crystal & symmetry & system & theory & remark & result \\
\hline
Ra$_{2}$BaCl$_{6}$ & Fm$\bar{3}$m & - & ML-r²SCAN & without LO-TO splitting & highest zone-center phonon frequency 201 cm⁻¹ \\
scandium vanadate (ScVO$_{4}$) & P2/c & antisite vanadium on the scandium sublattice & ML-r2SCAN with HSE06 band edges & further charges may be stable & transition level above valence band (+1/0) 2.27 eV \\
Sn2O3 & P4/nmm & (112) surface & ML-r2SCAN+rVV10 & - & surface energy 0.62 J/m² \\
C$_{6}$H$_{3}$N$_{2}$SBr & P$\bar{1}$ & - & ML-r²SCAN & - & electronic permittivity by r2SCAN 3.43 \\
TaLi$_{7}$O$_{6}$ & R3 & - & ML-r2SCANh & - & static dielectric constant 12.3 \\
a-Ge$_{11}$Sb$_{10}$Se$_{66}$Te$_{13}$ & - & - & ML-r2SCAN with HSE06's shift & a learned potential made the glass; this method failed a lab check & predicted Tauc gap 1.31 eV \\
ZnSe/In$_{0.0625}$Ga$_{0.9375}$As$_{0.5}$P$_{0.5}$, pseudomorphic on GaP(001) & - & - & ML-HSE06 + spin-orbit coupling & this method failed a lab check & hole barrier from the first layer into the second -0.64 eV \\
face-centered cubic platinum & - & Mg in dilute solid solution & ML-r²SCAN & - & heat of solution from its element -2.61 eV \\
copper vanadium selenide (Cu$_{3}$VSe$_{4}$) & Pmn2$_{1}$ & - & ML-r²SCAN & - & mean electron effective mass 2.71 electron masses \\
InAu$_{2}$F$_{6}$ & P4$_{2}$/mnm & - & ML-r²SCAN & - & plasma frequency 1.22 eV \\
Al$_{7}$ScN$_{8}$ & Cm & scandium-site vacancy & ML-HSE06 & further charges may be stable & transition level above valence band (0/-1) 2.19 eV \\
ScPSe$_{4}$ in bilayer form & - & - & ML-r2SCAN+rVV10 & this method failed a lab check & work of separation 0.249 J/m² \\
a-Si$_{0.87}$Ca$_{0.13}$O$_{x}$N$_{y}$ (N/(N+O) = 0.49) & - & - & ML-r2SCAN+rVV10 & a learned potential made the glass & formation energy -2.02 eV/atom \\
InNbRh$_{2}$ & Pm & - & ML-r2SCAN+rVV10 & - & predicted band gap 0.00 eV \\
lanthanum pentanickel (LaNi$_{5}$) & P6/mmm & Ni_La + La_Ni antisite pair, charge: 0 & ML-r²SCAN & - & energy to exchange two nearby atoms 4.69 eV \\
monolayer WSSe (Se side down) on Al(100) & - & - & ML-r2SCAN+rVV10 with HSE06 band edges & this method failed a lab check & electron barrier 1.07 eV \\
TaTi$_{2}$Hf$_{3}$N$_{6}$ & P6$_{3}$/mmc & - & ML-r²SCAN & - & predicted band gap 0.00 eV \\
ZrGaCsBr$_{6}$ & P$\bar{3}$1c & - & ML-r2SCAN+rVV10 & - & hole mass 11.5 m_e \\
BaLaAs$_{2}$PdO$_{9}$ & R$\bar{3}$m & at a temperature of 300 K & ML-r²SCAN & - & isotopically pure lattice thermal conductivity 1.59 W/(m K) \\
Cs$_{2}$Ge$_{2}$S$_{3}$ & C2/m & (100)-oriented surface & ML-r2SCAN+rVV10 & - & ionization potential 3.49 eV \\
HfMo$_{2}$/AlSb(110) interface & - & - & ML-r²SCAN & - & interface energy 0.71 J/m² \\
CdMnI$_{4}$ & I4$_{1}$/a & - & ML-HSE06 & - & predicted band gap 3.46 eV \\
PtAg$_{2}$O$_{2}$ & R$\bar{3}$m & - & ML-r2SCAN+U & without LO-TO splitting & highest zone-center phonon frequency 553 cm⁻¹ \\
PbNd6O4(PO4)4 & P-1 & - & ML-HSE06 & without LO-TO splitting & highest zone-center phonon frequency 1124 cm⁻¹ \\
GeSi$_{2}$As$_{3}$ & C2/m & - & ML-r2SCAN+rVV10 & - & mean electron effective mass 0.34 electron masses \\
trigonal SiO$_{2}$(10$\bar{1}$0)/cubic MgAl$_{2}$O$_{4}$(100) & - & - & ML-r2SCAN+rVV10 with HSE06 band edges & - & valence offset (film less substrate) -0.64 eV \\
Zr$_{5}$Pb$_{3}$/Si(100) interface, with Zn segregation & - & - & ML-r2SCAN with HSE06 band edges & this method failed a lab check & electron barrier 0.29 eV \\
Pd$_{2}$Ga$_{4}$La$_{7}$Ca$_{2}$Na$_{2}$ & Cmcm & (010)-oriented surface & ML-r2SCAN+rVV10 & - & work function 2.60 eV \\
Ti3Fe on amorphous Al2O3 with 4.5 O/nm² between them & - & - & ML-r²SCAN & a learned potential made the glass & unrelaxed work of separation 2.98 J/m² \\
cubic BaZrO$_{3}$(100) deposited on cubic Cu$_{3}$Au(100) & - & - & ML-r2SCAN+rVV10 & this method failed a lab check & work of separation 1.62 J/m² \\
a-Sn$_{0.77}$Sr$_{0.23}$O$_{1.77}$ & - & - & ML-r²SCAN & a learned potential made the glass & static dielectric constant 13.9 \\
Ga$_{0.125}$Al$_{0.875}$As/Ga$_{0.875}$In$_{0.125}$P, pseudomorphic on AlAs$_{0.8125}$P$_{0.1875}$(001) & - & - & ML-HSE06 + spin-orbit coupling & this method failed a lab check & hole barrier from the first layer into the second -0.13 eV \\